# Estimates from a network trained on simulations for possibly hypothetical materials

ML-r2SCAN gives the (170) surface of VWB (Cmcm) a surface energy of 3.65 J/m².

ML-r2SCAN with hybrid band edges predicts that a-Ti$_{0.9}$La$_{0.1}$O$_{1.95}$ on top of single-layer molybdenum disulfide (remark: a learned potential made the glass; this method failed a lab check) has an electron barrier of 0.71 eV.

ML-r2SCAN gives a-SiO$_{2}$/a-HfO$_{2}$ (oxide layer: 50% B + 50% Th) (remark: a learned potential made the glass; this method failed a lab check; the HfO2 is largely crystalline) a threshold shift of -0.330 V.

ML-r2SCAN predicts that SrAu2ZnAl (I-4m2) has a shear modulus of 18.5 GPa.

ML-HSE06 predicts that S$_{Be}$ in monoclinic LiBe$_{2}$AlS$_{4}$ (Pc, No. 7) (remark: further charges may be stable) has a transition level above valence band (+1/0) of 1.15 eV.

ML-r2SCAN+rVV10 with HSE06 band edges predicts that Fd$\bar{3}$m germanium (110)/P$\bar{4}$m2 CdZnTe$_{2}$ (100) [zincblende (110)] has a valence offset (film less substrate) of 0.97 eV.

ML-r2SCAN gives the (11$\bar{2}$0) facet of trigonal BAl$_{9}$N$_{10}$ (P3m1, No. 156) an ionization energy of 5.44 eV.

ML-r2SCAN+rVV10 with HSE06 band edges gives an Im$\bar{3}$m tungsten (110) contact on I4$_{1}$/amd yttrium phosphate (100) (remark: this method failed a lab check) an electron barrier of 3.14 eV.

ML-r2SCAN gives orthorhombic lanthanum orthovanadate (LaVO$_{4}$) (Cmmm, No. 65) (calculated at 300 K) an isotopically pure lattice thermal conductivity of 4.1 W/(m K).

ML-r2SCAN+D3 predicts that amorphous Si26Sb40As21Te13 (remark: a learned potential made the glass) has an estimated gap without tail states of 1.11 eV.

ML-r2SCAN+U gives the (131) facet of orthorhombic nickel(II) selenate (NiSeO$_{4}$) (Cmcm, No. 63) a surface energy of 0.67 J/m².

ML-r2SCAN predicts that K4GeO4 (P-421c) has a hole mass of 19.1 m_e.

ML-r2SCAN with HSE06 band edges gives Te on Sb's site in BaSb2B2O7 (R32) (remark: further charges may be stable) a transition level above valence band (+1/0) of 2.92 eV.

ML-r2SCAN predicts that monoclinic Ba$_{7}$Cd$_{2}$Zn$_{4}$Hf$_{4}$O$_{21}$ (Cm, No. 8) has a shear modulus of 54 GPa.

ML-r2SCAN+rVV10 with HSE06 band edges gives Pm-3m NiAl(111) on R-3m Th3N4(0001) (remark: this method failed a lab check) an electron barrier of 0.77 eV.

ML-r2SCAN with HSE06 band edges gives the NbNi$_{3}$/AlGaAs$_{2}$ (110) metal-semiconductor junction (remark: this method failed a lab check) an electron barrier of 0.83 eV.

ML-r2SCAN predicts that the (010) facet of triclinic Ge$_{2}$As$_{2}$S$_{7}$ (P$\bar{1}$, No. 2) has a surface energy of 0.08 J/m².

ML-HSE06 gives v$_{S}$ in monoclinic ZnNiP$_{2}$S$_{6}$ (P2$_{1}$, No. 4) (remark: further charges may be stable) a transition level above valence band (0/-1) of 2.26 eV.

ML-r2SCAN+rVV10 gives the (0001) facet of rhombohedral Rb$_{4}$Hf$_{5}$O$_{12}$ (R$\bar{3}$, No. 148) an ionization energy of 3.63 eV.

ML-r2SCAN gives hexagonal Ti$_{4}$SnC$_{3}$ (P6$_{3}$/mmc, No. 194) a mean linear thermal expansion at 300 K of 7.0 ppm/K.

ML-DD-RSH-CAM gives N incorporated on the S sublattice in Ag2ZnGeS4 (I-4, no. 82) (remark: further charges may be stable) a transition level above valence band (0/-1) of 1.01 eV.

ML-r2SCAN gives the TaNi$_{2}$/silicon (111) metal-semiconductor junction an interface energy of -0.12 J/m².

ML-r2SCAN gives BePt in contact with a-SiO$_{2}$ (remark: a learned potential made the glass) a unrelaxed work of separation of 1.20 J/m².

ML-HSE06 gives monoclinic Na$_{2}$PtC$_{4}$ (C2/m, No. 12) an electronic permittivity of 4.67.

ML-r2SCAN gives the (11$\bar{2}$2) facet of hexagonal Hf$_{5}$SGe$_{3}$ (P6$_{3}$/mcm, No. 193) a work function of 3.85 eV.

ML-r2SCAN predicts that Si$_{0.49}$Ta$_{0.38}$Sr$_{0.13}$O$_{2.06}$ glass (remark: a learned potential made the glass) has a formation energy of -3.00 eV/atom.

ML-r2SCAN predicts that tetragonal Zr$_{2}$SnCu (P4/mmm, No. 123) has a formation energy of -0.33 eV per atom.

ML-r2SCAN gives an isolated Y impurity in A15 wolfram a heat of solution from its element of 2.91 eV.

ML-r2SCAN+rVV10 gives triclinic Mg$_{4}$Zn$_{2}$CdFeHg$_{2}$S$_{10}$ (P$\bar{1}$, No. 2) a shear modulus of 19.6 GPa.

ML-r2SCAN predicts that Mg$_{3}$W in contact with a-SiO$_{2}$ (remark: a learned potential made the glass; this method failed a lab check) has an effective work function of 3.35 eV.

ML-r2SCAN+rVV10 predicts that monoclinic C$_{4}$H$_{14}$Tl$_{2}$O$_{12}$P$_{4}$ (C2/c, No. 15) has an electron effective mass of 1.42 electron masses.

ML-r2SCAN with HSE06's shift predicts that Si$_{0.72}$La$_{0.23}$Ti$_{0.05}$O$_{1.885}$ glass (remark: a learned potential made the glass; this method failed a lab check) has an estimated Tauc gap of 5.23 eV.